Properties predicted by machine learning for known or invented materials (not first-principles results).

We ran ML-r²SCAN on SrCs$_{2}$F$_{4}$ [P2$_{1}$/c] and found that its mean atomic volume is 23.8 Å³ per atom.
When CuNiY [P$\bar{6}$m2] is calculated with ML-r²SCAN, the absorptive part of the interband relative permittivity at 5 eV is 4.35.
We ran ML-r²SCAN on Rh$_{2}$AuInO$_{8}$ [P$\bar{1}$] and found that its predicted E$_{g}$ (with SOC) is 0.01 eV.
We ran ML-r2SCAN+rVV10 and r2SCAN on Al$_{2}$SrSe$_{2}$S$_{2}$ [Cccm] and found that its IR intensity summed over all modes is 2430 km/mol.